Predictions of a model fitted to DFT for known or invented materials (not simulated directly)

At the ML-r²SCAN+rVV10 level, amorphous N at 2.484 g/cm³ (remark: a learned potential made the glass) shows a Young's modulus of elasticity of 172 GPa.

At the ML-r2SCAN level, amorphous Sr₆₅N₃₅ (mass density 2.428 g cm⁻³) (remark: a learned potential made the glass) shows an ε_s of 15.

According to ML-r2SCAN, a VPd₂/4H-SiC (0001̄) Schottky contact has an interface energy per unit area of 1.1 J/m².

According to ML-r2SCAN, a V₃Ir/InGaAs₂ (110) Schottky contact has an interface energy per unit area of 1.3 J/m².

At the ML-r2SCAN level, PbAg2MnS4 (P63/mmc) (remark: without LO-TO splitting) shows a highest phonon wavenumber at q = 0 (without LO–TO splitting) of 316 cm-1.

At the ML-HSE06 level, the (101̄0) NiLa₃O₆ surface (P31m, No. 157) (from the bulk band edges) shows an ionization energy of 5.0 eV.

According to ML-r2SCAN, crystalline Re₃VN₄ on amorphous HfO₂ (remark: a learned potential made the glass; this method failed a lab check) has an effective workfunction Φ_eff of 4.5 eV.

At the ML-r²SCAN with HSE06 band edges level, a vacant oxygen site in Sc₂Mg₂O₅ (P2₁/m, No. 11) (at the chemical potential limit most favorable to the defect) (remark: further charges may be stable) shows a midgap formation energy of -0.7 eV.

According to ML-r2SCAN, the (101̄) TiLa₂C₃ surface (C2/c, No. 15) has a specific surface energy of 1.1 J/m².

According to ML-r²SCAN+rVV10, the (133) C₇H₁₈N₂ surface (Cmc2₁, No. 36) has a specific surface energy of 0.1 J/m².

At the ML-r²SCAN+rVV10 level, the ZrO₂ (001) (baddeleyite type)/W (110) interface (remark: this method failed a lab check) shows an ideal work of separation of 2.2 J/m².

At the ML-r2SCAN level, Ir₂Ni₃Fe (P1̄, No. 2) shows a shear modulus of 107 GPa.

According to ML-r²SCAN+rVV10 with HSE06 band edges, a sulfur-on-antimony antisite defect in YSbS₃ (Pnma, No. 62) (remark: further charges may be stable) has an ε(+/0) − E_v of 0.7 eV.

At the ML-r²SCAN+rVV10 with HSE06 band edges level, SiO₂ (100) [P4₁2₁2] on rhombohedral IrF₃ (101̄4), coincidence cell 2 shows a VBO (SiO₂ relative to IrF₃) of -2.2 eV.

At the ML-r²SCAN+rVV10 with HSE06 band edges level, a cubic K (110) contact to tetragonal MnF₂ (100) (remark: this method failed a lab check) shows an n-type SBH of 1.0 eV.

At the ML-r²SCAN+rVV10 level, CoAl(110) on WO2(100) (tugarinovite structure) (remark: this method failed a lab check) shows an ideal work of separation of 2.0 J/m².

At the ML-HSE06 with spin-orbit coupling where it matters, over all directions level, MoAl₂O₆ (P2₁/c, No. 14) shows an electron effective mass m* of 1.4 mₑ.

According to ML-r²SCAN and PBEsol+U, Sc₂CdO₄ (Cmcm, No. 63) has an ε_∞ of 5.0.

At the ML-r2SCAN level, SnAu₂Pd₄ (R3̄m, No. 166) shows a formation enthalpy of -0.2 eV/atom.

According to an ML model of a dielectric-dependent hybrid + spin-orbit coupling, the interface of β-In₀.₅Al₀.₅GaO₃ with β-In₀.₅Al₁.₅O₃, strained to β-Al₁.₅In₀.₅O₃ (2̄01) (remark: this method failed a lab check) has a VBO (β-Al₀.₅In₀.₅GaO₃ relative to β-Al₁.₅In₀.₅O₃) of 0.5 eV.

At the ML-r²SCAN, quasi-harmonic to first order level, CuOs₃O₄ (Pm, No. 6) shows an α_V/3 at room temperature (r2SCAN) of 5 ppm/K.

According to ML-r2SCAN, the (111) surface of Y3TaPd12 (Im-3m) has a specific surface energy of 1.6 J/m².

At the ML-r2SCAN level, the (-111) surface of P8O15 (P-1) shows a specific surface energy of 0.2 J/m².

According to ML-r²SCAN with HSE06 band edges, substitutional zirconium on the dysprosium site in A-type Dy₂O₃ (at the chemical potential limit most favorable to the defect) (remark: further charges may be stable) has a midgap formation energy of -0.7 eV.